{"compound": "triclinic C₁₀H₄F₄N₂", "space_group": "P-1", "method": "ML-r2SCAN+rVV10", "estimated least direct gap slope with log volume [eV]": 0.67}
{"compound": "monoclinic CaZn₃Te₁₂O₁₆", "space_group": "P2/m", "method": "ML-r2SCAN+U", "estimated least direct gap slope with log volume [eV]": 1.48}